IrYGe<sub>3</sub> (I4mm, #107)
functional: ML-r²SCAN
Drude plasma frequency: 3.88 eV

NiAg<sub>2</sub>Y<sub>2</sub> (C2/m, #12)
functional: ML-r²SCAN
Drude plasma frequency: 3.24 eV

TiPdGe (P-62m)
functional: ML-r²SCAN
Drude plasma frequency: 1.48 eV

Al<sub>4</sub>Ga<sub>3</sub>PtU<sub>2</sub> (P-4m2, #115)
functional: ML-r²SCAN
Drude plasma frequency: 2.33 eV